Estimated by a model fitted to DFT

Within ML-predicted r²SCAN+rVV10, α-GaGeTe(0001) deposited on orthorhombic TlI(010) is found to have a work of separation of 0.26 J/m².
Immm Ti3B4(001) on P4/mmm FePt(100) was studied in ML-predicted r²SCAN+rVV10, where its work of separation equals 4.28 J/m².
Within ML-predicted r²SCAN+rVV10, cubic RhSi(110) deposited on L12 ScRh$_3$(110) is found to have a work of separation of 4.3 J/m².
Within ML-predicted r²SCAN+rVV10, B2 TiRe(110) deposited on β-Mo$_2$N(001) is found to have a work of separation of 4.65 J/m².
Within ML-predicted r²SCAN+rVV10, orthorhombic V$_3$B$_4$(001) deposited on rutile RuO$_2$(110) is found to have a work of separation of 5.18 J/m².
Within ML-predicted r²SCAN+rVV10, A15 Cr$_3$Si(111) deposited on hexagonal Ti$_2$AlC(0001) is found to have a work of separation of 5.1 J/m².
Within ML-predicted r²SCAN+rVV10, orthorhombic V$_6$Si$_5$(011) deposited on bcc K(110) is found to have a work of separation of 0.94 J/m².
half-Heusler DyNiSb(110) deposited on rock-salt KF(100) was studied in ML-predicted r²SCAN+rVV10, where its work of separation equals 0.58 J/m².
Within ML-predicted r²SCAN+rVV10, rhombohedral LaAlO$_3$(10$\bar{1}$4) deposited on Ruddlesden-Popper Ca$_3$Ti$_2$O$_7$(100) is found to have a work of separation of 0.85 J/m².
Within ML-predicted r²SCAN+rVV10, trigonal HfTe$_2$(0001) deposited on monoclinic PbTi$_3$O$_7$(001) (remark: this method failed a lab check: work of separation) is found to have a work of separation of 0.46 J/m².
C40 NbGe$_2$(10$\bar{1}$0) deposited on tetragonal BaTiO$_3$(100) was studied in ML-predicted r²SCAN+rVV10 (remark: this method failed a lab check: work of separation), where its work of separation equals 1.88 J/m².
orthorhombic VB(010) deposited on hexagonal YCu$_5$(10$\bar{1}$0) was studied in ML-predicted r²SCAN+rVV10, where its work of separation equals 3.8 J/m².
Within ML-predicted r²SCAN+rVV10, monoclinic Ni$_3$Sn$_4$(20$\bar{1}$) deposited on cubic Ca(100) is found to have a work of separation of 2.15 J/m².
Within ML-predicted r²SCAN+rVV10, cubic ScPt$_3$(100) deposited on cubic HfRu(100) is found to have a work of separation of 5.73 J/m².
tetragonal TiAl(001) deposited on tetragonal Ta$_2$Si(211) was studied in ML-predicted r²SCAN+rVV10, where its work of separation equals 4.71 J/m².
α-cristobalite-structured SiO$_2$(001) covered by Cu(111) was studied in ML-predicted r²SCAN+rVV10 (remark: this method failed a lab check: a work of adhesion's change between two substrates), where its work of separation equals 1.51 J/m².
Within ML-predicted r²SCAN+rVV10, C15 YNi$_2$(111) deposited on rhombohedral Ba$_3$Nb$_2$O$_8$(0001) (remark: this method failed a lab check: work of separation) is found to have a work of separation of 1.46 J/m².
Within ML-predicted r²SCAN+rVV10, hexagonal MgB$_2$(10$\bar{1}$1) deposited on orthorhombic PtGe(001) is found to have a work of separation of 2.2 J/m².
orthorhombic Cu$_2$GeTe$_3$(121) deposited on L10 NbIr(101) was studied in ML-predicted r²SCAN+rVV10, where its work of separation equals 2.35 J/m².
Within ML-predicted r²SCAN+rVV10, cubic La(110) deposited on ferroelectric orthorhombic ZrO$_2$(100) (remark: this method failed a lab check: work of separation) is found to have a work of separation of 1.46 J/m².
fcc Al(110) deposited on chalcopyrite CuInTe$_2$(110) was studied in ML-predicted r²SCAN+rVV10 (remark: this method failed a lab check: work of separation), where its work of separation equals 0.81 J/m².
Within ML-predicted r²SCAN+rVV10, Sr-terminated SrVO$_3$(001) covered by Nb(110) (remark: this method has passed no lab check, and failed one on pairs that react) is found to have a work of separation of 1.76 J/m².
Within ML-predicted r²SCAN+rVV10, α-SrTa$_2$O$_6$(100) deposited on rhombohedral CaPtF$_6$(01$\bar{1}$2) is found to have a work of separation of 1.04 J/m².
orthorhombic Mo$_2$C(010) deposited on tetragonal HfO$_2$(001) was studied in ML-predicted r²SCAN+rVV10 (remark: this method failed a lab check: work of separation), where its work of separation equals 2.01 J/m².